Crystal & Space group & System & Theory & Remark & Result \\
\hline
Ca5 Ga6 O14 & Cmc21 & point defect F_O, in the growth that favours it most & ML-r²SCAN with HSE06 band edges & further charges may be stable & formation energy with Fermi level in mid gap -0.11 eV \\
Lu1 O9 Ta3 & P21/m & point defect Fe_i & an ML model of the study of a defect (r²SCAN, against HSE06's band edges) & further charges may be stable & defect's formation energy in mid-gap, under the growth that favours it -1.17 eV \\